A machine-learned model estimated all of the following values to approximate the stated functional; they are not calculations or measurements. Some random noise has been added.

With the ML-hybrid DFT (HSE06) functional, the pair binding energy (neutral defects, positive if bound) for niobium at an interstitial site complexed with nitrogen at an interstitial site in cubic Sc₂O₃ (Ia3̄, no. 206) works out to 5.72 eV.
The ML-hybrid DFT (HSE06) prediction for the binding energy (positive if they attract) (between neutral defects) of a substitutional Co impurity at the Ge site complexed with a Hf interstitial in zinc-blende Si0.5Ge0.5 (an ordered alloy) is about 2.7 eV.
Applied to the cobalt–niobium complex (Co_i–Nb_i) in tetragonal SrTiO3 (I4/mcm), ML-hybrid DFT (HSE06) gives the Eb (neutral pair from neutral constituents, positive = bound) as 0.65 eV.
The ML-hybrid DFT (HSE06) result for the binding energy (positive if they attract) (between neutral defects) of Tiᵢ-Br(C) in 4H-silicon carbide is 0.3 eV.
For the trap binding energy (last interstitial only, all species neutral, positive if trapped) of a single N interstitial attached to the Se4V cluster in diamond cubic Si (Fd-3m), ML-hybrid DFT (HSE06) yields 0.2 eV.
For the vacancy-dopant cluster binding energy (amount by which the neutral cluster lies below all its isolated neutral parts) for the vacancy-dopant cluster GaZn2V in diamond-cubic Ge (Fd-3m), the ML-hybrid DFT (HSE06) value is about 2.4 eV.
According to ML-hybrid DFT (HSE06), the E_b (neutral pair from neutral constituents, isolated defects minus complex) for a N–Au defect pair (N(Se)–Au(Zn)) in ZnSe (zinc monoselenide) equals 0.8 eV.
